Estimates, from a fitted model

Columns: ML-estimated bulk modulus B [GPa]; ML-estimated Debye temperature Θ_D [kelvin]; ML-estimated energy of formation [eV/atom]
Nb2Se5 = 44.1 220 -0.81
NaAl0.3Y0.7O2 = 97 510 -3.05
TlGe2Br9 = 11.1 120 -0.78
LaBH6 = 45.8 410 -0.40
In0.539Nb0.6V2.4Te4 = 53 210 -0.52
SrCd8Mn2Te11 = 37.1 150 -0.60
CsHgCSeF6 = 15.6 140 -1.89
Re3P7 = 212 560 -0.47